Every entry in this file is a machine-learned estimate of what the listed functional would return, not a calculated or measured result. Some random noise has been added.

Method: ML-predicted HSE06; property: pairing energy (isolated neutral defects minus neutral pair, positive if bound); structure: an extra vanadium atom between lattice sites and one Ta atom in an interstitial position side by side in silicon; value: about 0.8 eV.
With the ML-predicted HSE06 functional, the defect-pair binding energy for the nearest-neighbour configuration of one F atom in an interstitial position and interstitial W in SiGe, ordered as zinc blende (the real alloy is random) (remark: all defects neutral) works out to about 1.56 eV.
In ML-predicted r2SCAN, the segregation energy (negative when the best interface site is more stable than a site inside the semiconductor) associated with an interface between TiAl (L10) and Si(111) containing Se on a host lattice site (remark: an idealized interface) is about -2.7 eV.
ML-predicted HSE06 predicts the complex binding energy (sum of the two neutral formation energies minus that of the neutral pair) for substitutional Pt on the Si site and an interstitial Li atom on neighbouring sites in SiGe to be 1.98 eV.
According to ML-predicted r2SCAN, the relaxed film-substrate work of separation for a film of CuZn(110) on MgO(110) (rock salt structure) with N at 0.58 monolayer coverage at the interface (remark: not checked against measurements) equals about 0.83 J/m².
The bulk-to-interface segregation energy obtained with ML-predicted r2SCAN for an interstitial Ti atom at the NbGe2/Ge(110) interface (remark: an idealized interface) is about -2.2 eV.
In the ML-predicted HSE06 description of SiGe (F-43m) containing the Sb_Si substitutional defect and S substituting for Ge as nearest neighbours, the pair stabilization energy (energy saved by combining two neutral defects into a neutral complex) is 0.90 eV.
The ML-predicted r2SCAN+rVV10 functional places the work of separation (relaxed, with the impurity staying on whichever surface gives the lower energy) for Bi(0001) in contact with Ti-ended 211 MAX-type Ti2AlN(0001) across an interface containing 7.4 N atoms per square nanometre (remark: this method has passed no lab check, and failed one on pairs that react) at about 0.7 J/m2.
Applied to one O atom in an interstitial position and the B-on-Ge substitution in adjacent positions in the SiGe, ordered as zinc blende (the real alloy is random) lattice, ML-predicted HSE06 gives the defect-pair binding energy (all species neutral, positive for attraction) as 0.76 eV.
The value we adopt for the ML-predicted r2SCAN interface segregation energy (lowest-energy interface site minus semiconductor bulk site) of N at an interstitial site at the ErBi/Si(111) interface (remark: an idealized interface) is -3.35 eV.
As for a single InMg3V defect in germanium, the vacancy-dopant cluster binding energy (amount by which the neutral cluster lies below all its isolated neutral parts) with ML-predicted HSE06 comes out at 4.5 eV.
